A fitted model's guesses for known or invented materials (not simulated directly).

[ML-r²SCAN with HSE06 band edges] Zn4SeS3 [R3m], Li on Zn's site (remark: further charges may be stable): (0/-) level relative to the valence band maximum = 0.14 eV
[ML-HSE06] Ti3SnSb2O10 [P-3m1], N on O's site (remark: further charges may be stable): (0/-) level relative to the valence band maximum = 0.54 eV
[ML-DD-RSH-CAM] TeO2 [Pbca, orthorhombic], carbon substitutional on tellurium (remark: further charges may be stable): (0/-) level relative to the valence band maximum = 2.75 eV
[ML-r²SCAN+rVV10 with HSE06 band edges] silver magnesium aluminum selenide AgMg2AlSe4 [Cm, monoclinic], silver-on-magnesium antisite defect (remark: further charges may be stable): (0/-) level relative to the valence band maximum = 0.59 eV
[ML-DD-RSH-CAM] gallium aluminum phosphide GaAl2P3 [Cc, monoclinic], phosphorus-on-gallium antisite defect (remark: further charges may be stable): (0/-) level relative to the valence band maximum = 2.30 eV
[ML-HSE06] BGO (Bi4Ge3O12), tin substitutional on bismuth (remark: further charges may be stable): (0/-) level relative to the valence band maximum = 2.33 eV
[ML-r²SCAN with HSE06 band edges] In3AlN4 [Cm], Mg on Al's site (remark: further charges may be stable): (0/-) level relative to the valence band maximum = 0.14 eV
[ML-r²SCAN+rVV10 with HSE06 band edges] CsAs2Se3 [Pnma, orthorhombic], nitrogen substitutional on selenium (remark: further charges may be stable): (0/-) level relative to the valence band maximum = 0.63 eV
[ML-HSE06] AgInSeS [Cc], S vacancy (remark: further charges may be stable): (0/-) level relative to the valence band maximum = 1.33 eV
[ML-DD-RSH-CAM] Li3TaO4 [C2/c], Ta on Li's site (remark: further charges may be stable): (0/-) level relative to the valence band maximum = 6.27 eV
[ML-r²SCAN with HSE06 band edges] NaAlF4 [Cmcm], interstitial Al (remark: further charges may be stable): (0/-) level relative to the valence band maximum = 8.50 eV
[ML-HSE06] Te2S5 [P2_1, monoclinic], sulfur monovacancy (remark: further charges may be stable): (0/-) level relative to the valence band maximum = 1.38 eV
[ML-DD-RSH-CAM] magnesium yttrium oxide Mg3Y14O24 [Cm, monoclinic], magnesium-on-yttrium antisite defect (remark: further charges may be stable): (0/-) level relative to the valence band maximum = 2.18 eV
[ML-r²SCAN with HSE06 band edges] HgGa4P4Se [R3m, rhombohedral], magnesium substitutional on gallium (remark: further charges may be stable): (0/-) level relative to the valence band maximum = 0.03 eV
[ML-r²SCAN with HSE06 band edges] HgBeSe2 [I-42d], Co on Hg's site (remark: further charges may be stable): (0/-) level relative to the valence band maximum = 1.92 eV
[ML-r²SCAN+rVV10 with HSE06 band edges] WSe2 [P63/mmc], Re on W's site (remark: further charges may be stable): (0/-) level relative to the valence band maximum = 1.44 eV